These calculated values have been blurred a little, so none is exact

monoclinic HfO2 (P21/c), Lu on Hf's site next to W on Hf's site / approximate HSE06 / -1/-2 transition level relative to the CBM (downward): 0.2 eV
bixbyite Y2O3, complex of one Ge atom in place of a host Y atom and Al on the Y sublattice at nearest-neighbour separation / approximate HSE06 / ε(+2/+1) measured down from the conduction band edge: 4.62 eV
cassiterite (SnO2), Zn atom occupying a Sn site beside a N_O substitution / approximate HSE06 / distance of the +3/+2 level below the conduction band: 1.38 eV
β-Ga2O3, extra, interstitial lithium atom beside a Fe_Ga substitution / approximate HSE06 / +2/+1 thermodynamic level below the CBM: 3.68 eV
zinc-blende AlAs, vacancy of Al next to a vacancy of As / approximate HSE06 / ε(+1/0) measured down from the conduction band edge: 1.44 eV
α-quartz SiO2 (P3221), Ga_Si-Mg_Si complex / approximate HSE06 (remark: Ga_Si–Mg_Si(-3) may not be converged) / -2/-3 level below the conduction band minimum: 2.92 eV
monoclinic ZrO2, N occupying one O site directly beside the Ge-on-Zr substitution / approximate HSE06 / +3/+1 transition level relative to the CBM (downward): 2.45 eV
β-Si3N4 (P63/m), empty Si lattice site and one O atom in an interstitial position side by side / approximate HSE06 (remark: v_Si–O_i(+2) can rearrange into a lower defect; v_Si–O_i can rearrange into a lower defect) / energy of the +3/+2 transition below the conduction band bottom: 5.54 eV